Estimates, from a fitted model

# ML-estimated band gap [electron volts]; ML-estimated total thermal conductivity [W/(m K)]; ML-estimated highest zone-centre phonon frequency [meV]; ML-estimated formation enthalpy per atom [eV/atom]
Mo0.3W0.7S2 = 2.05, 80, 57.4, -0.92
Cl6 Cr1 H1 O23 = 3.32, 2.1, 225, -0.27
Ge1 P2 = 1.47, 13, 52.9, -0.11
Cu2CdGe0.4Si0.6Se4 = 1.60, 1.2, 51.6, -0.45
Ba1 Bi1 Cu1 Se3 = 1.03, 0.50, 23.7, -0.98
S7 Ta2 Tl2 Zn1 = 1.68, 0.61, 53.6, -0.87
Ca0.05Sr1.95TiO4 = 3.49, 2.5, 78.1, -3.39
In1.8B4.2P = 2.01, 16, 120, -0.04